Neither calculated nor measured, every value below is a machine-learned model's estimate of what the named method would find. Some random noise has been added.

Within the surrogate HSE06 approximation, the neutral-pair binding energy (positive when the pair is more stable than its separate neutral parts) for a complex of the Ag-on-In substitution and interstitial S at nearest-neighbour separation in InP takes the value about 0.9 eV.
Surrogate HSE06 predicts the neutral complex binding energy for the nearest-neighbour pair of one S atom in place of a host O atom and the Ni_Hf substitutional defect in polar orthorhombic HfO2 to be 2.10 eV.
Estimated neutral-pair binding energy (positive when the pair is more stable than its separate neutral parts) for the centre in Ga2O3 resulting from the capture of the Hf_i defect by a vacancy left by a missing O atom (surrogate HSE06): 0.89 eV.
Modelling Al on the W sublattice with a vacant S site as its nearest neighbour in monolayer WS2 with surrogate HSE06, one finds that the pair binding strength (energy by which the neutral pair lies below its separate neutral constituents) is about 1.48 eV.
The predicted neutral binding energy (referenced to the two isolated neutral defects, positive if pairing is favoured) for a complex of the V_O defect and substitutional Y on the Hf site at nearest-neighbour separation in HfSiO4 (I41/amd), using surrogate HSE06, is about 4.4 eV.
The entry for an extra Al atom between lattice sites next to Mn at an interstitial site in rutile GeO2 records the surrogate HSE06 neutral complex binding energy as -0.3 eV.
Surrogate HSE06 puts the complex binding energy (sum of the two neutral formation energies minus that of the neutral pair) for the nearest-neighbour pair of one Mo atom in place of a host N atom and a single Cl interstitial in Si2N2O (Cmc21) at 2.8 eV.
Question: For the nearest-neighbour configuration of a single Pd interstitial and one Cl atom in an interstitial position in La2O3 (remark: all defects neutral), what is the defect-defect binding energy in surrogate HSE06? Answer: 4.6 eV.
Entry for a defect pair in cuprite Cu2O with Na at a site normally held by Cu next to substitutional Si on the O site: surrogate HSE06 neutral complex binding energy = -0.8 eV.
